Estimated by a model fitted to DFT

silicon, Se_Si-Mn_i complex; estimated HSE06 (remark: shallow levels aren't counted); +1/0 ionization level above the VBM: 1.05 eV
crystalline InGaZnO4, with Ga and Zn ordered in rows, B on the Ga sublattice as a nearest neighbour of substitutional Be on the In site; ML-HSE06 (remark: shallow levels aren't counted); +1/0 level, VBM-referenced: 0.5 eV